At 300 K, CeFe4Si12 has an ML-estimated fundamental band gap of 0.51 electron volts. At 300 K, K₂MnO₂ has an ML-estimated fundamental band gap of 2.89 electron volts.